Estimated by a model fitted to DFT

[ML-predicted DFT (r2SCAN)] ZnTe (F-43m), Ta migration by the interstitial mechanism, zinc-blende, charge +2: migration barrier = 1.54 eV
[estimated hybrid DFT (HSE06)] zincblende SiGe, (S_Si + P_Ge) complex, an ordered alloy: binding energy E_b ((P_Ge-S_Si)^+1 formed from P_Ge^+1 + S_Si^0, positive if bound) = 0.82 eV
[ML-hybrid DFT (HSE06)] fluorite-type CaF2 (Fm-3m), Pd hopping between interstitial positions, charge state 0: migration barrier = 0.79 eV
[estimated hybrid DFT (HSE06)] zincblende ZnS (F-43m), (Cl_i + Ca_Zn) complex: binding energy E_b (Fermi energy at mid-gap, positive if bound) = 0.39 eV
[ML-predicted hybrid DFT (HSE06)] zincblende GaP (F-43m), (v_Ga + S_P) complex: binding energy E_b ((S_P-v_Ga)^-1 formed from S_P^+1 + v_Ga^-2, positive if bound) = 1.46 eV
[surrogate hybrid DFT (HSE06)] sinoite (Si2N2O), (Li_Si + F_O) complex: binding energy E_b ((F_O-Li_Si)^0 formed from F_O^+1 + Li_Si^-1, positive if bound) = 2.59 eV
[ML-predicted hybrid DFT (HSE06)] 2H-MoS2, (Ta_Mo + K_Mo) complex: binding energy E_b (Fermi energy at the conduction band edge, positive if bound) = -1.07 eV
[estimated hybrid DFT (HSE06)] wurtzite AlN, (Sn_Al + Hf_Al) complex: binding energy E_b ((Hf_Al-Sn_Al)^-2 formed from Hf_Al^-1 + Sn_Al^-1, positive if bound) = 1.27 eV
[estimated hybrid DFT (HSE06)] diamond-cubic Ge (Fd-3m), Zn on Ge's site next to interstitial H: binding energy E_b (Fermi energy at the valence band edge, positive if bound) = 1.1 eV
[estimated hybrid DFT (HSE06)] HfO2 (Pca21), interstitial Cu next to interstitial Li (remark: shallow levels aren't counted): (-2/-4) transition level above the valence band = 6 eV
[surrogate hybrid DFT (HSE06)] β-Ga2O3 (C2/m), complex formed by interstitial vanadium and a Ti-on-Ga substitution: binding energy E_b ((Ti_Ga-vanadium_i)^+4 formed from Ti_Ga^+1 + vanadium_i^+3, positive if bound) = -1.08 eV
[estimated hybrid DFT (HSE06)] monoclinic HfZrO4 (Pc), (Li_Hf + I_O) complex, an ordered alloy: binding energy E_b ((I_O-Li_Hf)^-3 formed from I_O^0 + Li_Hf^-3, positive if bound) = 1.54 eV